A fitted model's guesses.

[ML-r²SCAN] Sc2PbN in P63/mmc: ΔEf = -1.3 eV/atom
[ML-HSE06] NaMg2NTe in P4/mmm: predicted Eg = 1.6 eV
[ML-r²SCAN] Hf2Mn3Ni in P-6m2, Ni_Mn + Mn_Ni antisite pair, charge: 0: formation energy of a close antisite pair = 0.2 eV
[ML-HSE06] As2PdRh2Se7 in P-1, nitrogen replacing selenium (remark: further charges may be stable): E(-/0) - E_VBM = 0.3 eV
[ML-r2SCAN with HSE06 band edges] Ta2Co/6H-SiC(0001) contact (remark: this method failed a lab check): n-type Schottky barrier height = 0.9 eV
[ML-r²SCAN] BeZnP4 in P212121 (remark: without LO-TO splitting): top zone-centre optical mode = 588 cm⁻¹
[ML-HSE06 + spin-orbit coupling] InGaAs (56.25% In)–InAsP (56.25% P) heterointerface on a (001) InP substrate (remark: this method failed a lab check): ΔEv (In0.5625Ga0.4375As relative to InAs0.4375P0.5625) = 0.2 eV
[ML-r2SCAN+rVV10 with HSE06 band edges] ordered Mg0.2Zn0.8Te in R3m, zinc on the tellurium site, growth conditions most conducive to defect formation (remark: further charges may be stable): defect formation enthalpy with the Fermi energy at midgap = 2.7 eV
[ML-r²SCAN] a-La0.55Zr0.45OxNy (N/(N+O) = 0.18) (remark: a learned potential made the glass): static dielectric constant = 26
[ML-r²SCAN] Hf2Be in I4/mcm, (321) surface: surface formation energy = 2.2 J/m²
[ML-r²SCAN] double perovskite La2MgZrO6: modulus of rigidity (G) = 78 GPa
[ML-r2SCAN, quasi-harmonic to first order] Ti2VP in P4/mmm: direction-averaged linear expansion coefficient αL(300 K) computed with the r2SCAN functional = 8 ×10⁻⁶ K⁻¹
[ML-r2SCAN+rVV10] Pb(111)/Sr-terminated SrHfO3(010) interface (remark: this method failed a lab check): work of interfacial separation per unit area = 0.5 J/m²
[ML-r²SCAN] a-Hf0.64Si0.29La0.07OxNy (N/(N+O) = 0.3) (remark: a learned potential made the glass): static dielectric constant = 17
[ML-r2SCAN with HSE06 band edges] Mn2NiPtS3O15 in R3c, oxygen interstitial, growth conditions most conducive to defect formation (remark: further charges may be stable): defect formation enthalpy with the Fermi energy at midgap = 2.5 eV
[ML-r²SCAN] Ta host with Y solute at T = 900 K: Gibbs free energy of grain boundary segregation = -0.9 eV
[ML-TASK] Ga4Ti3O12 in C2/m: predicted Eg = 3.3 eV
[ML-r2SCAN+rVV10] Zr(0001) (P63/mmc)/GaS(0001) (P63/mmc) interface (remark: this method failed a lab check): interface separation energy = 2.2 J/m²
[ML-r2SCAN+U] HCr(PO4)2 in C2/m, 300 K: kL (no isotope scattering) = 7 W/m-K
[ML-r²SCAN] W31Ag in Fm-3m: ħω_p = 5.4 eV
[ML-r2SCAN+rVV10] Ag2SnTe3 in Cmc21, (201) surface, from the bulk band edges: E_vac − E_VBM = 5.0 eV
[ML-r²SCAN] NbV5Cr6 in Cmmm: ħω_p = 5.3 eV
[ML-r2SCAN with HSE06's shift] a-As31Se69 (remark: a learned potential made the glass; this method failed a lab check): predicted Tauc band gap = 1.6 eV
[ML-r²SCAN] bcc chromium metal, dilute Rh dopant: impurity solution energy relative to its pure element = 0.2 eV